Machine-learning estimates, not calculations

[estimated DFT-HSE06] 4H-SiC, Li_C–Sc_Si complex (remark: shallow levels aren't counted): E(0/1-) - E_VBM = 1.51 eV
[surrogate DFT-HSE06] monoclinic ZrO2, Be_Zr–V_Zr complex: E_bind ((Be_Zr–V_Zr)′ from Be_Zr′ + V_Zr×, isolated defects minus complex) = 1.34 eV
[ML-DFT-HSE06] polar orthorhombic HfO2 in Pca21, Mn_Hf–Si_Hf complex (remark: shallow levels aren't counted): E(3+/2+) - E_VBM = 0.72 eV
[ML-predicted DFT-HSE06] GaN, Hf_Ga–Mn_i complex (remark: shallow levels aren't counted): E(3+/2+) - E_VBM = 1.03 eV
[ML-DFT-HSE06] corundum (Al2O3), P_O–V_O complex: E_bind (neutral pair from neutral constituents, isolated defects minus complex) = 1.8 eV
[ML-DFT-HSE06] Si, Pt_Si–Cr_i complex (remark: shallow levels aren't counted): E(1+/0) - E_VBM = 0.36 eV